orthorhombic La3Rh2P2Ge4 [Immm, orthorhombic] was studied in ML-r2SCAN, where its reflectance at 650 nm equals 46.2 %.
orthorhombic Sc3Pd2Ga9 intermetallic [Immm, orthorhombic] was studied in ML-r2SCAN, where its reflectance at 650 nm equals 59.1 %.
Within ML-r2SCAN, tetragonal iridium gallium germanide IrGaGe [P4/nmm, tetragonal] is found to have a reflectance at 650 nm of 56.6 %.
orthorhombic HfPt6Al intermetallic [Cmcm, orthorhombic] was studied in ML-r2SCAN, where its reflectance at 650 nm equals 56.6 %.
Within ML-r2SCAN, Ba3Cu8 [Immm] is found to have a reflectance at 650 nm of 57.7 %.
Al4Ag2Ir6Pd7W9 [P-62m] was studied in ML-r2SCAN, where its reflectance at 650 nm equals 56.3 %.
Within ML-r2SCAN, monoclinic TiNbSn4Ge2Rh3 [Cm, monoclinic] is found to have a reflectance at 650 nm of 54.3 %.
DyMn6Si2Pd12Pt11 [F-43m] was studied in ML-r2SCAN, where its reflectance at 650 nm equals 58.2 %.
Within ML-r2SCAN, Th2Ta4N3 [I4mm] is found to have a reflectance at 650 nm of 54.2 %.
Within ML-r2SCAN, tetragonal Pd3Mo2Rh intermetallic [P4/mmm, tetragonal] is found to have a reflectance at 650 nm of 69.4 %.
La6Sc3Cr2In4Te18 [Fmmm] was studied in ML-r²SCAN+rVV10, where its reflectance at 650 nm equals 35.2 %.
hexagonal iridium aluminum boride Ir6Al2B [P-62m, hexagonal] was studied in ML-r2SCAN, where its reflectance at 650 nm equals 57.2 %.
tetragonal La2Ir2Ti4Ga intermetallic [I4/mmm, tetragonal] was studied in ML-r2SCAN, where its reflectance at 650 nm equals 55.2 %.
Within ML-r2SCAN, tetragonal zirconium platinum oxide Zr4Pt2O [I4/mmm, tetragonal] is found to have a reflectance at 650 nm of 51.6 %.
Within ML-r2SCAN, tetragonal lanthanum vanadium silicide LaVSi [P4/mmm, tetragonal] is found to have a reflectance at 650 nm of 51.3 %.
Within ML-r2SCAN, Ti2Pt2Te [P4/mbm] is found to have a reflectance at 650 nm of 57.2 %.
orthorhombic V2RhIr3 intermetallic [Cmmm, orthorhombic] was studied in ML-r2SCAN, where its reflectance at 650 nm equals 67.1 %.
triclinic La4SnTeSeS [P1, triclinic] was studied in ML-r²SCAN+rVV10, where its reflectance at 650 nm equals 31.1 %.
tetragonal Ir3AuSn4 intermetallic [I4/mmm, tetragonal] was studied in ML-r2SCAN, where its reflectance at 650 nm equals 53.9 %.
monoclinic Ba2Au3Zn intermetallic [C2/c, monoclinic] was studied in ML-r2SCAN, where its reflectance at 650 nm equals 52.7 %.
hexagonal ordered Au3Ga0.5Al0.5 [P-6m2, hexagonal] was studied in ML-r2SCAN, where its reflectance at 650 nm equals 74.0 %.
Within ML-r2SCAN, orthorhombic Mg2Ir3Al9 intermetallic [Cmcm, orthorhombic] is found to have a reflectance at 650 nm of 47.8 %.
Within ML-r2SCAN, PtTe8 [I4/mmm] is found to have a reflectance at 650 nm of 80.9 %.
Within ML-r2SCAN, monoclinic PdCu2Sn2Ca2 intermetallic [C2/m, monoclinic] is found to have a reflectance at 650 nm of 54.5 %.